# Predictions of a model fitted to DFT for possibly hypothetical materials

ScHfNiRu [F-43m, No. 216]
functional: ML-r2SCAN
C$_{12}$: 120 GPa

Zr$_6$Ta$_4$Ti$_3$Ag$_2$AuS$_8$ [P4mm, No. 99]
functional: ML-r2SCAN
C$_{12}$: 104 GPa

Y$_4$RhCaS$_2$ [P2/m, No. 10]
functional: ML-r²SCAN+rVV10
C$_{12}$: 42 GPa

Li$_3$CuO$_2$ [Ibam, No. 72]
functional: ML-r2SCAN
C$_{12}$: 51 GPa

Zr$_4$FeGa$_{12}$ [Im-3m, No. 229]
functional: ML-r2SCAN
C$_{12}$: 70 GPa

Hf$_4$MnB$_{12}$Mo [Fmm2, No. 42]
functional: ML-r2SCAN
C$_{12}$: 104 GPa

MnGa3Fe6Au2 [Pmma]
functional: ML-r2SCAN
C$_{12}$: 115 GPa

Y$_2$Cu$_2$Zn [Immm, No. 71]
functional: ML-r2SCAN
C$_{12}$: 67 GPa

Ag$_6$BeSb$_2$ [P-62m, No. 189]
functional: ML-r2SCAN
C$_{12}$: 76 GPa

Ba$_2$Ac$_2$S$_5$ [Cc, No. 9]
functional: ML-r²SCAN+rVV10
C$_{12}$: 36 GPa

C$_9$H$_{11}$AlN$_2$ [C2/m, No. 12]
functional: ML-r²SCAN+rVV10
C$_{12}$: 10 GPa

ZrGa$_2$Rh [P4/mmm, No. 123]
functional: ML-r2SCAN
C$_{12}$: 108 GPa

Nb$_5$Al$_5$In$_2$P$_3$S$_5$ [C2/c, No. 15]
functional: ML-r²SCAN+rVV10
C$_{12}$: 46 GPa

Sc2RuSnN [P4/mmm]
functional: ML-r2SCAN
C$_{12}$: 91 GPa

K2Pb3(SeO3)3F2 [P63/mmc]
functional: ML-r²SCAN+rVV10
C$_{12}$: 39 GPa

CuCr$_4$VF$_8$ [F-43m, No. 216]
functional: ML-r2SCAN
C$_{12}$: 64 GPa

Na$_3$Sc(BiO$_3$)$_2$ [P2$_1$/c, No. 14]
functional: ML-r2SCAN
C$_{12}$: 43 GPa

LaPd5S [P4/mmm]
functional: ML-r2SCAN
C$_{12}$: 118 GPa

K$_2$ZrS$_3$ [P2$_1$/c, No. 14]
functional: ML-r²SCAN+rVV10
C$_{12}$: 19 GPa

Y$_4$Hf$_3$Mg$_4$Ge$_4$B$_{12}$ [P6/mmm, No. 191]
functional: ML-r2SCAN
C$_{12}$: 58 GPa

VRu$_2$B [P6$_3$/mmc, No. 194]
functional: ML-r2SCAN
C$_{12}$: 211 GPa

La$_2$Sc$_2$SbH$_3$O$_{10}$ [P1, No. 1]
functional: ML-r2SCAN
C$_{12}$: 78 GPa

SrZn$_2$Ga$_2$ [I4/mmm, No. 139]
functional: ML-r2SCAN
C$_{12}$: 14 GPa

MgV$_4$S$_8$ [C2/m, No. 12]
functional: ML-r2SCAN
C$_{12}$: 31 GPa